Properties predicted by machine learning for real and hypothetical materials (not first-principles results).

With ML-r²SCAN+rVV10, we obtain for a film of zinc-blende ZnTe (111)B on hexagonal AlN (10-10) (remark: this method failed a lab check) an interface separation energy of 1.2 J/m^2.
Calculations on Pna21 BiInO3(010) on Pm-3m BaSnO3(110) with ML-r²SCAN+rVV10 (remark: this method failed a lab check) yield an interface separation energy of 2.6 J/m^2.
Calculations on a film of tetragonal CuAu (001) on cubic ZnS (110) with ML-r²SCAN+rVV10 (remark: this method failed a lab check) yield an interface separation energy of 1.5 J/m^2.
With ML-r²SCAN+rVV10, we obtain for a film of tetragonal CoGa3 (001) on tetragonal Ba2ZrO4 (001), coincidence cell 2 (remark: this method failed a lab check) an interface separation energy of 1.2 J/m^2.
With ML-r²SCAN+rVV10, we obtain for a film of rhombohedral GeSb2Te4 (0001) on rhombohedral Al2O3 (01-12) (remark: this method failed a lab check) an interface separation energy of 0.4 J/m^2.
With ML-r²SCAN+rVV10, we obtain for a film of rhombohedral Sb (0001) on A15 Nb3Te (110), coincidence cell 4 (remark: this method failed a lab check) an interface separation energy of 2.9 J/m^2.
Calculations on a film of cubic Ca (110) on thortveitite-type In2Si2O7 (010) with ML-r²SCAN+rVV10 (remark: this method failed a lab check) yield an interface separation energy of 3.4 J/m^2.
Calculations on P6/mmm TaB2(10-11) on Pbcn MgTe2O5(010) with ML-r²SCAN+rVV10 (remark: this method failed a lab check) yield an interface separation energy of 1.3 J/m^2.
With ML-r²SCAN+rVV10, we obtain for a film of monoclinic Ta2Se3 (10-1) on tetragonal Ga2AsP (100) [zincblende (110)] (remark: this method failed a lab check) an interface separation energy of 0.4 J/m^2.
With ML-r²SCAN+rVV10, we obtain for a film of cubic V3Si (100) on CsCl-type TbZn (110) (remark: this method failed a lab check) an interface separation energy of 3.1 J/m^2.
Calculations on a film of fluorite ThO2 (111) on α-W (110) with ML-r²SCAN+rVV10 (remark: this method failed a lab check) yield an interface separation energy of 1.9 J/m^2.
Calculations on Pnma Ca2Sn(001) on P-43m Cu3TaS4(100) with ML-r²SCAN+rVV10 (remark: this method failed a lab check) yield an interface separation energy of 1.2 J/m^2.
Calculations on a film of hexagonal MoTe2 (0001) on orthorhombic Si2N2O (010) with ML-r²SCAN+rVV10 (remark: this method failed a lab check) yield an interface separation energy of 0.4 J/m^2.
With ML-r²SCAN+rVV10, we obtain for a film of rhombohedral Ba2NF (10-14) on cubic MgAl2O4 (110) (remark: this method failed a lab check) an interface separation energy of 1.3 J/m^2.
Calculations on a film of cubic LaPb3 (111) on orthorhombic Pb2OClF (010) with ML-r²SCAN+rVV10 (remark: this method failed a lab check) yield an interface separation energy of 0.5 J/m^2.
With ML-r²SCAN+rVV10, we obtain for a film of tetragonal LuPO4 (110) on triclinic HfZrO4 (101) [baddeleyite (-101)] (remark: this method failed a lab check) an interface separation energy of 1.4 J/m^2.
With ML-r²SCAN+rVV10, we obtain for Cmc21 MoP2(021) on P63/mmc Tl(10-11) (remark: this method failed a lab check) an interface separation energy of 1.3 J/m^2.
Calculations on a film of α-ZnAl2S4 (100) on tetragonal CuInSe2 (101), coincidence cell 2 with ML-r²SCAN+rVV10 (remark: this method failed a lab check) yield an interface separation energy of 0.7 J/m^2.
With ML-r²SCAN+rVV10, we obtain for a film of cubic LaSb (100) on hexagonal AcBr3 (10-10) (remark: this method failed a lab check) an interface separation energy of 0.3 J/m^2.
With ML-r²SCAN+rVV10, we obtain for Fd-3m ScNi2(110) on Cmcm YGe3(001) (remark: this method failed a lab check) an interface separation energy of 3.3 J/m^2.
With ML-r²SCAN+rVV10, we obtain for F-43m BN(100) on Fm-3m CaO(100) (remark: this method failed a lab check) an interface separation energy of 1.8 J/m^2.
With ML-r²SCAN+rVV10, we obtain for a film of cubic ScAl3 (100) on cubic Si (100) (remark: this method failed a lab check) an interface separation energy of 2.2 J/m^2.
Calculations on a film of chalcopyrite CaGeN2 (001) on orthorhombic Sc2S3 (001) with ML-r²SCAN+rVV10 (remark: this method failed a lab check) yield an interface separation energy of 1.6 J/m^2.
With ML-r²SCAN+rVV10, we obtain for a film of hexagonal Sc5Si3 (10-10) on cubic SrTiO3 (100) (remark: this method failed a lab check) an interface separation energy of 2.8 J/m^2.